# Approximate values from a learned model for known or invented materials (not simulated directly)

| compound | method | remark | threshold-voltage change (ΔVTH) [V] |
|---|---|---|---|
| amorphous SiO₂/HfO₂ interface modified by an oxide layer of 75 at.% Nb and 25 at.% Ce on a cation basis | ML-r²SCAN | a learned potential made the glass; this method failed a lab check; the HfO2 is largely crystalline | -0.38 |